Machine-learning estimates, not calculations

BN (F-43m), Mo on B's site next to Sr on B's site by estimated DFT-HSE06 -> pairing energy (Mo(B)⁻ + Sr(B)⁻ ⇌ (Mo(B)-Sr(B))²⁻, positive if bound) 0.2 eV
baddeleyite-type hafnium(IV) oxide, As-Si pair (As(O)–Si(Hf)) by estimated DFT-HSE06 -> pairing energy (As(O)⁵⁺ + Si(Hf)⁰ ⇌ (As(O)-Si(Hf))⁵⁺, positive if bound) 3.03 eV
rutile tin(IV) oxide (P4₂/mnm, no. 136), W-K pair (W(Sn)–Kᵢ) by ML-predicted DFT-HSE06 -> pairing energy (neutral pair from neutral constituents, positive if bound) 0.16 eV
4H-carborundum, Pt-Li pair (Pt(Si)–Liᵢ) by estimated DFT-HSE06 -> pairing energy (neutral pair from neutral constituents, positive if bound) 2.89 eV
rhombohedral lanthanum aluminium oxide, Cu-Fe pair (Cuᵢ–Feᵢ) by ML-estimated DFT-HSE06 -> pairing energy (Cuᵢ²⁺ + Feᵢ³⁺ ⇌ (Cuᵢ-Feᵢ)⁵⁺, positive if bound) -0.65 eV
anatase (titanium(IV) oxide), Fe-Ga pair (Fe(Ti)–Ga(Ti)) by ML-predicted DFT-HSE06 -> pairing energy (neutral pair from neutral constituents, positive if bound) 0.63 eV
indium monophosphide, Ge-Y pair (Ge(In)–Y(In)) by surrogate DFT-HSE06 -> pairing energy (Ge(In)⁺ + Y(In)⁰ ⇌ (Ge(In)-Y(In))⁺, positive if bound) 0.05 eV
elemental silicon, Au-Cl pair (Au(Si)–Cl(Si)) by surrogate DFT-HSE06 -> pairing energy (Au(Si)⁰ + Cl(Si)²⁺ ⇌ (Au(Si)-Cl(Si))²⁺, positive if bound) 2.18 eV
gallium mononitride, Ag-In pair (Ag(Ga)–In(Ga)) by surrogate DFT-HSE06 -> pairing energy (Ag(Ga)⁻ + In(Ga)⁰ ⇌ (Ag(Ga)-In(Ga))⁻, positive if bound) 0.02 eV
alpha-aluminum(III) oxide, Zr-Li pair (Zr(Al)–Liᵢ) by estimated DFT-HSE06 -> pairing energy (Zr(Al)⁰ + Liᵢ⁺ ⇌ (Zr(Al)-Liᵢ)⁺, positive if bound) 0.27 eV
aluminium arsenide, F-S pair (F(As)–S(As)) by ML-estimated DFT-HSE06 -> pairing energy (F(As)²⁺ + S(As)⁺ ⇌ (F(As)-S(As))³⁺, positive if bound) -0.42 eV
zinc-blende GaP (F-43m), F on P's site next to Mn on Ga's site by surrogate DFT-HSE06 -> pairing energy (Fermi level at the valence band maximum, positive if bound) 0.86 eV
hexagonal La2O3 (P-3m1), Ga on La's site next to Sr on La's site by estimated DFT-HSE06 -> pairing energy (Ga(La)⁰ + Sr(La)⁻ ⇌ (Ga(La)-Sr(La))⁻, positive if bound) 0.15 eV
wurtzite AlN (P63mc), As on N's site next to Zr on Al's site by ML-predicted DFT-HSE06 -> pairing energy (As(N)⁺ + Zr(Al)⁺ ⇌ (As(N)-Zr(Al))²⁺, positive if bound) -0.38 eV
bixbyite diindium trioxide, Cl-Lu pair (Cl(O)–Lu(In)) by ML-estimated DFT-HSE06 -> pairing energy (neutral pair from neutral constituents, positive if bound) -0.09 eV
monoclinic zirconium(IV) oxide (P2₁/c, no. 14), As-Cl pair (As(O)–Cl(O)) by surrogate DFT-HSE06 -> pairing energy (As(O)²⁺ + Cl(O)⁺ ⇌ (As(O)-Cl(O))³⁺, positive if bound) 0.36 eV
diamond (carbon), N-F pair (N(C)–Fᵢ) by surrogate DFT-HSE06 -> pairing energy (N(C)⁺ + Fᵢ⁻ ⇌ (N(C)-Fᵢ)⁰, positive if bound) 2.24 eV
zinc-blende GaAs (F-43m), Re on Ga's site next to Si on Ga's site by surrogate DFT-HSE06 -> pairing energy (neutral pair from neutral constituents, positive if bound) 0.44 eV
beta-gallium sesquioxide (C2/m, no. 12), Cl-Cr pair (Cl(O)–Crᵢ) by estimated DFT-HSE06 -> pairing energy (Cl(O)⁺ + Crᵢ³⁺ ⇌ (Cl(O)-Crᵢ)⁴⁺, positive if bound) -1.24 eV
diamond-cubic Ge (Fd-3m), Be on Ge's site next to interstitial O by ML-predicted DFT-HSE06 -> pairing energy (Be(Ge)²⁻ + Oᵢ⁰ ⇌ (Be(Ge)-Oᵢ)²⁻, positive if bound) 0.45 eV
zinc monoxide, F-Li pair (Fᵢ–Liᵢ) by ML-DFT-HSE06 -> pairing energy (Fermi level in the middle of the gap, positive if bound) 0.84 eV
zircon-type hafnium(IV) silicate, Na-P pair (Na(Si)–P(Si)) by ML-predicted DFT-HSE06 -> pairing energy (Na(Si)³⁻ + P(Si)⁺ ⇌ (Na(Si)-P(Si))²⁻, positive if bound) 1.05 eV
zinc monoselenide, F-In pair (F(Se)–In(Zn)) by estimated DFT-HSE06 -> pairing energy (neutral pair from neutral constituents, positive if bound) 1.43 eV
antiferrodistortive strontium titanium trioxide, B-Zn pair (B(Sr)–Zn(Ti)) by ML-estimated DFT-HSE06 -> pairing energy (B(Sr)⁺ + Zn(Ti)²⁻ ⇌ (B(Sr)-Zn(Ti))⁻, positive if bound) 0.33 eV
cadmium(II) telluride, Hf-Sr pair (Hf(Cd)–Sr(Cd)) by ML-DFT-HSE06 -> pairing energy (Fermi level in the middle of the gap, positive if bound) 0.08 eV
hafnium zirconate (Pc, no. 7), La-Cr pair (La(Hf)–Crᵢ), long-range-ordered alloy by estimated DFT-HSE06 -> pairing energy (La(Hf)⁻ + Crᵢ⁻ ⇌ (La(Hf)-Crᵢ)²⁻, positive if bound) 0.2 eV
sinoite (disilicon dinitride oxide), Ga-Li pair (Ga(N)–Liᵢ) by surrogate DFT-HSE06 -> pairing energy (Ga(N)²⁻ + Liᵢ⁻ ⇌ (Ga(N)-Liᵢ)³⁻, positive if bound) 0.02 eV
2H-moly disulfide (P6₃/mmc, no. 194), S-S pair (S(Mo)–Sᵢ) by ML-estimated DFT-HSE06 -> pairing energy (S(Mo)⁰ + Sᵢ⁺ ⇌ (S(Mo)-Sᵢ)⁺, positive if bound) 1.86 eV
alpha-beryllia, Ta on the Be site adjacent to Ag on the Be site by estimated DFT-HSE06 -> pairing energy (Ag(Be)⁻ + Ta(Be)²⁻ + e⁻ ⇌ (Ag(Be)-Ta(Be))⁴⁻, positive if bound) -0.06 eV
InGaZnO4 (P2/m), F on O's site next to Ti on Zn's site, an ordered alloy by ML-estimated DFT-HSE06 -> pairing energy (Fermi level at the valence band maximum, positive if bound) -0.77 eV
CuAu-I ordered InGaAs₂, Li-Sc pair (Li(In)–Sc(In)), long-range-ordered alloy by surrogate DFT-HSE06 -> pairing energy (Li(In)⁻ + Sc(In)⁰ ⇌ (Li(In)-Sc(In))⁻, positive if bound) 0.01 eV
c-boron monoarsenide, Na-Sc pair (Na(B)–Sc(B)) by surrogate DFT-HSE06 -> pairing energy (Fermi level at the valence band maximum, positive if bound) 0.62 eV